Estimated by a model fitted to DFT

1. ZnO, interstitial Ti atom in charge state +1, wurtzite: ML-HSE06 energy barrier for diffusion (excluding formation) 1.12 eV
2. bixbyite Y2O3, substitutional W on the Y site paired with substitutional Sr on the Y site at nearest-neighbour distance: ML-predicted HSE06 fixed-charge binding energy (q = 0) 0.46 eV
3. monoclinic HfO2 [P21/c], substitutional C on the Hf site directly beside Ca occupying one Hf site: ML-estimated HSE06 (remark: shallow levels aren't counted) thermodynamic 0/-2 level above the valence band 1.63 eV
4. 4H-SiC, B_Si-Co_i pair: ML-HSE06 (remark: shallow levels aren't counted) +1/0 level relative to the VBM 1.38 eV
5. cubic In2O3, complex of Li substituting for In and a single Re atom replacing In at nearest-neighbour separation: surrogate HSE06 reaction energy gain for Li_In(-2) + Re_In(+2) → Li_In–Re_In(0) 1.9 eV
6. alpha-Ge, P occupying one Ge site paired with interstitial Mn at nearest-neighbour distance: ML-predicted HSE06 binding energy (positive if they attract) (Fermi level at the conduction band's bottom) 0.3 eV
7. zinc-blende GaAs, nearest-neighbour configuration of the Zn-on-Ga substitution and Nb on the Ga sublattice: surrogate HSE06 (remark: shallow levels aren't counted) (0/-1) level measured from the valence band maximum 1.01 eV
8. InGaZnO4 [P2/m], Fe on the Ga site paired with an extra, interstitial K atom, an ordered alloy: ML-HSE06 (remark: shallow levels aren't counted) ε(+1/0) − E_V 2.22 eV